Within ML-HSE06 + SOC, In0.3125Ga0.6875As/In0.5625Ga0.4375As on InP(110) (remark: this method failed a lab check) is found to have a conduction-band offset (In$_{0.5625}$Ga$_{0.4375}$As minus In$_{0.3125}$Ga$_{0.6875}$As) of 0.04 eV.